At the ML-r²SCAN level, SrMgAg2Sn2 [#164] shows an interband imaginary permittivity ε″ at 2 eV of 11.3. At the ML-r²SCAN level, Co4NiRh [#2] shows an interband imaginary permittivity ε″ at 2 eV of 26.0. At the ML-r²SCAN level, Hf2ZnSi2 [C2/m] shows an interband imaginary permittivity ε″ at 2 eV of 21.1. At the ML-r²SCAN level, ZrIrIn2 [Cmcm] shows an interband imaginary permittivity ε″ at 2 eV of 21.9. At the ML-r2SCAN+rVV10 level, PdHfS4 [P2/m] shows an interband imaginary permittivity ε″ at 2 eV of 11.6. At the ML-r²SCAN level, Hf2Al2V3Si2Ru [P-6m2] shows an interband imaginary permittivity ε″ at 2 eV of 23.6. According to ML-r²SCAN, TiNiSi4 [#123] has an interband imaginary permittivity ε″ at 2 eV of 23.2. According to ML-r²SCAN, La5Mg3Zn17Bi6Au8 [P-421m] has an interband imaginary permittivity ε″ at 2 eV of 26.4. At the ML-r²SCAN level, Ni3Pd5Cu4 [P4/mmm] shows an interband imaginary permittivity ε″ at 2 eV of 17.6. At the ML-r²SCAN level, Ta5N6 [#121] shows an interband imaginary permittivity ε″ at 2 eV of 24.0. According to ML-r²SCAN, V6MnIn [#200] has an interband imaginary permittivity ε″ at 2 eV of 26.6. At the ML-r²SCAN level, HfCrZn [#189] shows an interband imaginary permittivity ε″ at 2 eV of 23.1. At the ML-r²SCAN level, ordered Hf0.5Ti0.5Sb0.5P0.5 [#187] shows an interband imaginary permittivity ε″ at 2 eV of 16.8. At the ML-r²SCAN level, AlSc6Te5 [C2/m] shows an interband imaginary permittivity ε″ at 2 eV of 8.8. At the ML-r²SCAN level, Ca3Cl2 [#127] shows an interband imaginary permittivity ε″ at 2 eV of 5.18. At the ML-r2SCAN+rVV10 level, Ba4Sr8Ta6Bi15 [#10] shows an interband imaginary permittivity ε″ at 2 eV of 10.6.